Estimated by a model fitted to DFT

formula, method, remark, ideal work of separation [J m-2]
Bi(0001) on CeO2(111) (fluorite structure), surrogate r2SCAN+rVV10, this method failed a lab check: a work of adhesion's change between two substrates, 0.38
CoSi2(111) covered by Sn(101), surrogate r2SCAN+rVV10, -, 1.9